crystal & space group & system & method & remark & result \\
\hline
PbSnO3/PbTiO3 on NaTaO3(001) & - & - & an ML model of a dielectric-dependent hybrid + SOC & this method failed a lab check & conduction band step from the first layer to the second layer -0.2 eV \\
HfCd$_{7}$In$_{16}$Ge$_{8}$As$_{32}$ & I-42m, #121 & - & ML-r²SCAN+rVV10 & - & ΔH$_{f}$ -0.2 eV/atom \\
Nb$_{3}$Sn on Ge(111) & - & - & ML-r²SCAN with HSE06 band edges & this method failed a lab check & n-SBH 0.5 eV \\
Cs$_{15}$La$_{10}$Al$_{3}$Ge$_{3}$Bi$_{6}$ & Imm2, #44 & - & ML-DFT (r2SCAN) & - & estimated band gap 0.0 eV \\
Ca5Ga2P6 & P41 & P vacancy & ML-r²SCAN with HSE06 band edges & further charges may be stable & ε(0/+) − E$_{v}$ 0.8 eV \\
YPd$_{3}$ intermetallic & Imma, #74 & - & ML-DFT (r2SCAN) & - & estimated band gap 0.0 eV \\
LaPb$_{3}$ on InGaAs$_{2}$(001) & - & - & ML-DFT (r2SCAN) & - & specific interface energy γ$_{i}$ -0.2 J/m² \\
K3CaPu2O6 & C2/m & - & ML-r²SCAN+U & - & G 43 GPa \\
EuBi$_{3}$O$_{4}$Cl$_{4}$ & Pmm2, #25 & - & ML-hybrid DFT (HSE06) & - & estimated band gap 2.0 eV \\
a-HfO$_{2}$-Sc$_{2}$O$_{3}$-PbO (molar ratio 59.2:18.3:22.5) & - & - & ML-DFT (r2SCAN) & a learned potential made the glass & static dielectric constant ε$_{0}$ 21 \\
Cd$_{0.9375}$Hg$_{0.0625}$S/GaSb$_{0.25}$As$_{0.75}$ heterojunction, pseudomorphic on InP(001) & - & - & ML-HSE06 + SOC & this method failed a lab check & conduction band step from the first layer to the second layer 0.3 eV \\
1L ZrS$_{2}$/Pd(100) interface & - & - & ML-r²SCAN+rVV10 with HSE06 band edges & this method failed a lab check & n-SBH 0.6 eV \\
Ca3PbO4 & P21/c & - & ML-DFT (r2SCAN) & - & ΔH$_{f}$ -2.7 eV/atom \\
K$_{2}$UB$_{2}$O$_{7}$ & C2/c, #15 & - & ML-DFT (r2SCAN) & - & G 21 GPa \\
rhombohedral KYS$_{2}$(10-14)/tetragonal BaSrTi$_{2}$O$_{6}$(110) [perovskite (100)] heterojunction & - & - & ML-r²SCAN+rVV10 with HSE06 band edges & - & valence band step from the substrate to the film 1.7 eV \\
CaMg$_{2}$SeS$_{2}$O$_{3}$(001) & Pm, #6 & - & ML-DFT (r2SCAN) & - & VBM depth below vacuum 5.9 eV \\